# Approximate values from a learned model for known or invented materials (not calculations)

According to ML-HSE06, a S-on-Zn antisite in ZnS in P3m1 (remark: further charges may be stable) has a charge-state transition level (-/0) referenced to the VBM of 1.99 eV.
According to ML-HSE06, a Li dopant on a Ga site in AgGaSiS4 in I-4 (remark: further charges may be stable) has a charge-state transition level (-/0) referenced to the VBM of 0.67 eV.
At the ML-HSE06 level, a N dopant on a Te site in LaCuTeS in P2_1/c (remark: further charges may be stable) shows a charge-state transition level (-/0) referenced to the VBM of 0.00 eV.
According to ML-r2SCAN with HSE06 band edges, a Sb dopant on a Ge site in Ba2CdGeSe3S in Cm (remark: further charges may be stable) has a charge-state transition level (-/0) referenced to the VBM of 1.39 eV.
According to ML-r2SCAN with HSE06 band edges, a vanadium dopant on a Ge site in Ga5Cu3HgGeS12 in I-42m (remark: further charges may be stable) has a charge-state transition level (-/0) referenced to the VBM of 1.04 eV.
According to ML-HSE06, a Ti interstitial in La2Ti2O7 in C2/m (remark: further charges may be stable) has a charge-state transition level (-/0) referenced to the VBM of 4.96 eV.
At the ML-HSE06 level, an In vacancy in LaSc2In3Te6 in C2/m (remark: further charges may be stable) shows a charge-state transition level (-/0) referenced to the VBM of 0.00 eV.
At the ML-r2SCAN with HSE06 band edges level, Se on P's site in Li3P7 in P212121 (remark: further charges may be stable) shows a charge-state transition level (-/0) referenced to the VBM of 1.61 eV.